Estimated by a model fitted to DFT

According to ML-r²SCAN+rVV10, a Ni(111)/TiGa3(112) junction has a work of separation of 3.84 J/m².
At the ML-r²SCAN+rVV10 level, Fm-3m LaMg3(110) on R-3m Sr3P2O8(01-12) (remark: this method failed a lab check: work of separation) shows a work of separation of 1.1 J/m².
According to ML-r²SCAN+rVV10, a Be(0001) coating on scheelite-structured PbWO4(101) (remark: this method failed a lab check: a work of adhesion's change between two substrates) has a work of separation of 0.62 J/m².
According to ML-r²SCAN+rVV10, P213 PtAl(111) on Fm-3m Au(100) has a work of separation of 2.87 J/m².
According to ML-r²SCAN+rVV10, a Ta(110) coating on delafossite-structured PtCoO2(11−20) (remark: this method has passed no lab check, and failed one on pairs that react) has a work of separation of 4.36 J/m².
At the ML-r²SCAN+rVV10 level, Pm-3m ScPt3(110) on Cmcm YGe3(010) shows a work of separation of 4.43 J/m².
According to ML-r²SCAN+rVV10, a MnIr(112)/SrTiO3(100) junction (remark: this method failed a lab check: work of separation) has a work of separation of 1.88 J/m².
At the ML-r²SCAN+rVV10 level, a TiRu(110)/Ti2AlN(10-10) junction shows a work of separation of 2.77 J/m².
According to ML-r²SCAN+rVV10, a LaRh2(110)/Sc2S3(001) junction (remark: this method failed a lab check: work of separation) has a work of separation of 1.82 J/m².
According to ML-r²SCAN+rVV10, a BaAgSb(10-10)/HfO2(010) [Pbca] junction has a work of separation of 0.91 J/m².
According to ML-r²SCAN+rVV10, a Sn(101)/Ti6O(0001) junction has a work of separation of 3.1 J/m².
At the ML-r²SCAN+rVV10 level, an AgGaSe2(101)/Ba2PbO4(001) junction shows a work of separation of 0.85 J/m².